Approximate values from a learned model for materials that may not exist (not calculations)

When YAlO3/SrHf0.75Ti0.25O3 on NaTaO3(001) is calculated with an ML model of a dielectric-dependent hybrid with spin–orbit coupling (remark: this method failed a lab check), the hole barrier from YAlO$_3$ into SrHf$_{0.75}$Ti$_{0.25}$O$_3$ is 0.02 eV.
We ran an ML model of a dielectric-dependent hybrid with spin–orbit coupling on the junction between K$_{0.5}$Ag$_{0.5}$TaO$_3$ and KTa$_{0.25}$Nb$_{0.75}$O$_3$ (substrate: SrSnO$_3$(001)) (remark: this method failed a lab check) and found that its hole barrier from K$_{0.5}$Ag$_{0.5}$TaO$_3$ into KTa$_{0.25}$Nb$_{0.75}$O$_3$ is 0.04 eV.
When the junction between K$_{0.5}$Na$_{0.5}$Ta$_{0.25}$Nb$_{0.75}$O$_3$ and potassium tantalate (substrate: K$_{0.5}$Na$_{0.5}$Ta$_{0.25}$Nb$_{0.75}$O$_3$(001)) is calculated with an ML model of a dielectric-dependent hybrid with spin–orbit coupling (remark: this method failed a lab check), the hole barrier from K$_{0.5}$Na$_{0.5}$Ta$_{0.25}$Nb$_{0.75}$O$_3$ into KTaO$_3$ is 0.17 eV.
When the junction between strontium zirconate and La$_{0.5}$Bi$_{0.5}$ScO$_3$ (substrate: KNbO$_3$(001)) is calculated with an ML model of a dielectric-dependent hybrid with spin–orbit coupling (remark: this method failed a lab check), the hole barrier from SrZrO$_3$ into La$_{0.5}$Bi$_{0.5}$ScO$_3$ is -1.35 eV.
When the junction between β-(Al$_{0.375}$Ga$_{0.625}$)$_2$O$_3$ and β-AlIn$_{0.5}$Ga$_{0.5}$O$_3$ (substrate: β-Al$_{0.25}$Ga$_{1.75}$O$_3$(−201)) is calculated with an ML model of a dielectric-dependent hybrid with spin–orbit coupling (remark: this method failed a lab check), the hole barrier from β-Al$_{0.75}$Ga$_{1.25}$O$_3$ into β-AlIn$_{0.5}$Ga$_{0.5}$O$_3$ is -0.37 eV.
We ran an ML model of a dielectric-dependent hybrid with spin–orbit coupling on the junction between La$_{0.5}$Bi$_{0.5}$LuO$_3$ and KNb$_{0.75}$Sb$_{0.25}$O$_3$ (substrate: Sr$_{0.5}$Pb$_{0.5}$HfO$_3$(001)) (remark: this method failed a lab check) and found that its hole barrier from La$_{0.5}$Bi$_{0.5}$LuO$_3$ into KNb$_{0.75}$Sb$_{0.25}$O$_3$ is 0.89 eV.
When the junction between β-Sc$_2$O$_3$ and β-AlGaO$_3$ (substrate: β-AlGaO$_3$(010)) is calculated with an ML model of a dielectric-dependent hybrid with spin–orbit coupling (remark: this method failed a lab check), the hole barrier from β-Sc$_2$O$_3$ into β-AlGaO$_3$ is 0.18 eV.
When PbTiO3/AgTa0.25Sb0.75O3 on KTa0.75Sb0.25O3(001) is calculated with an ML model of a dielectric-dependent hybrid with spin–orbit coupling (remark: this method failed a lab check), the hole barrier from PbTiO$_3$ into AgTa$_{0.25}$Sb$_{0.75}$O$_3$ is 0.65 eV.